Estimated by a model fitted to DFT

| Formula | Symmetry | System | Method | Remark | Result |
|---|---|---|---|---|---|
| alpha-Al2O3 | - | nearest-neighbor pair of Li substituting for Al and substitutional Li on the Al sublattice | estimated HSE06 | - | binding energy with pair and constituents neutral 1.42 eV |
| polar orthorhombic HfO2 | - | F replacing an O atom paired with an extra, interstitial Fe atom | ML-estimated HSE06 | - | energy released by the reaction F_O(+1) + Fe_i(+2) → F_O–Fe_i(+3) -0.3 eV |
| 3C-SiC | - | vacancy-mediated vanadium diffusion on the Si sublattice, q=0 | surrogate r2SCAN meta-GGA | - | migration barrier 4.54 eV |
| HfZrO4 | Pc | Re_Hf-Si_Hf complex, an ordered alloy | ML-predicted HSE06 | shallow levels aren't counted | transition level above valence band (+1/0) 3.86 eV |